Machine-learning estimates for materials that may not exist (not simulated directly):

Calculations on TiAl(101) on K-ended KMgF3(001) (cubic perovskite structure) with ML-r2SCAN+rVV10 (remark: this method failed a lab check) yield an interface separation energy of 0.36 J m-2.
Calculations on the Co(0001)/NiGe(011) interface with ML-r2SCAN+rVV10 (remark: this method failed a lab check) yield an interface separation energy of 2.88 J m-2.
With ML-r2SCAN+rVV10, we obtain for the Ru(0001)/Ta$_2$B(101) interface (remark: this method failed a lab check) an interface separation energy of 5.28 J m-2.
Calculations on the Ru(0001)/MoSi$_2$(001) interface with ML-r2SCAN+rVV10 (remark: this method failed a lab check) yield an interface separation energy of 4.87 J m-2.
Calculations on the Au(111)/Al-terminated V$_2$AlC(0001) interface with ML-r2SCAN+rVV10 (remark: this method failed a lab check) yield an interface separation energy of 3.06 J m-2.
With ML-r2SCAN+rVV10, we obtain for the Cr(110)/MoSi$_2$(001) interface (remark: this method failed a lab check) an interface separation energy of 4.22 J m-2.
With ML-r2SCAN+rVV10, we obtain for the TiAl(101)/SrF$_2$(110) interface (remark: this method failed a lab check) an interface separation energy of 0.66 J m-2.
Calculations on the Ag(111)/Ta$_2$C(01$\bar{1}$2) interface with ML-r2SCAN+rVV10 (remark: this method failed a lab check) yield an interface separation energy of 2.64 J m-2.